Estimates, from a fitted model

# ML-estimated volume per atom V₀ [Å³]; ML-estimated highest phonon frequency ω_max [wavenumbers]; ML-estimated energy of formation [eV atom⁻¹]
Tb0.94Ho0.06Si3Rh: 16.77 427 -0.80
Zr2.55Tl0.45Sb: 22.2 250 -0.72
KGe6H5Se6Cl2: 22.8 1699 -0.34
Sr2SiSe5: 27.1 454 -1.44
BaO12Pd3Te4: 16.07 744 -1.28
Al2As4Ge4Ni4O25: 11.59 974 -1.83
GdH3C5OIBr: 16.48 3116 -0.60
NiH8C4SClO: 10.72 3240 -0.27